Machine-learning estimates, not calculations

Calculations on the bcc W(100)/cubic BAs(100) interface with ML-estimated r2SCAN+rVV10 (remark: this method failed a lab check: work of separation) yield a work of separation (WoS) of 4.34 J m⁻².
With ML-estimated r2SCAN+rVV10, we obtain for P63/mmc Tm(0001) on Im-3m Li(110) a work of separation (WoS) of 1.6 J m⁻².
Calculations on the orthorhombic PtSi(011)/hexagonal Tm(10-10) interface with ML-estimated r2SCAN+rVV10 yield a work of separation (WoS) of 4.04 J m⁻².
Calculations on La(111) bonded to zabuyelite-type Li2CO3(001) with ML-estimated r2SCAN+rVV10 (remark: this method failed a lab check: a work of adhesion's change between two substrates) yield an interfacial cleavage energy of 0.53 J m⁻².
Calculations on R-3m Sb2Te3(0001) on R-3m RbLuSe2(0001) with ML-estimated r2SCAN+rVV10 yield a work of separation (WoS) of 0.31 J m⁻².
Calculations on the L12 VRh3(100)/cementite-type Cr3C(011) interface with ML-estimated r2SCAN+rVV10 yield a work of separation (WoS) of 5.37 J m⁻².
With ML-estimated r2SCAN+rVV10, we obtain for the cubic LaSe(100)/pyrite-type PdSb2(100) interface a work of separation (WoS) of 1.55 J m⁻².
Calculations on the orthorhombic Ir2Si(010)/cubic GaSb(110) interface with ML-estimated r2SCAN+rVV10 (remark: this method failed a lab check: work of separation) yield a work of separation (WoS) of 2.26 J m⁻².
With ML-estimated r2SCAN+rVV10, we obtain for the tetragonal Hf2Si(001)/rutile IrO2(110) interface a work of separation (WoS) of 5.77 J m⁻².
With ML-estimated r2SCAN+rVV10, we obtain for the hexagonal MoN(10-11)/orthorhombic HfGeTe4(010) interface (remark: this method failed a lab check: work of separation) a work of separation (WoS) of 1.06 J m⁻².
With ML-estimated r2SCAN+rVV10, we obtain for Pm-3m TbZn(110) on F-43m GaN(110) (remark: this method failed a lab check: work of separation) a work of separation (WoS) of 2.46 J m⁻².
With ML-estimated r2SCAN+rVV10, we obtain for the WC-type MoP(10-10)/tetragonal Zr2Ni(110) interface a work of separation (WoS) of 4.02 J m⁻².
With ML-estimated r2SCAN+rVV10, we obtain for Ni(111) bonded to α-MoB-type WB(110) (remark: this method has passed no lab check, and failed one on pairs that react) an interfacial cleavage energy of 4.32 J m⁻².
Calculations on P6/mmm YB2(10-10) on I4/mcm Ta2Ni(110) with ML-estimated r2SCAN+rVV10 yield a work of separation (WoS) of 5.95 J m⁻².
With ML-estimated r2SCAN+rVV10, we obtain for the fcc Al(100)/cubic Fe4N(110) interface a work of separation (WoS) of 3.76 J m⁻².
With ML-estimated r2SCAN+rVV10, we obtain for the orthorhombic NiSi(111)/hcp Lu(10-10) interface a work of separation (WoS) of 4.06 J m⁻².
With ML-estimated r2SCAN+rVV10, we obtain for Na(110) bonded to rock salt-type TiC(110) (remark: this method has passed no lab check, and failed one on pairs that react) an interfacial cleavage energy of 1.48 J m⁻².
Calculations on P63/mmc AuSn(10-11) on Fm-3m TbAs(100) with ML-estimated r2SCAN+rVV10 yield a work of separation (WoS) of 1.19 J m⁻².
Calculations on the cubic LaSn3(100)/D022 NbGa3(101) interface with ML-estimated r2SCAN+rVV10 yield a work of separation (WoS) of 2.19 J m⁻².
With ML-estimated r2SCAN+rVV10, we obtain for the Heusler Co2MnGe(110)/tetragonal AgGaS2(101) interface (remark: this method failed a lab check: work of separation) a work of separation (WoS) of 1.68 J m⁻².
Calculations on F-43m ZnS(110) on Fm-3m LaN(100) with ML-estimated r2SCAN+rVV10 yield a work of separation (WoS) of 0.92 J m⁻².
With ML-estimated r2SCAN+rVV10, we obtain for the tetragonal Mn2Au(110)/α-Mg3Sb2(01-11) interface (remark: this method failed a lab check: work of separation) a work of separation (WoS) of 1.31 J m⁻².
Calculations on the orthorhombic ScGe2(021)/oP10-CrB4(100) interface with ML-estimated r2SCAN+rVV10 yield a work of separation (WoS) of 3.58 J m⁻².
Calculations on the orthorhombic KNbO3(010)/hexagonal PbI2(0001) [4H polytype] interface with ML-estimated r2SCAN+rVV10 yield a work of separation (WoS) of 0.28 J m⁻².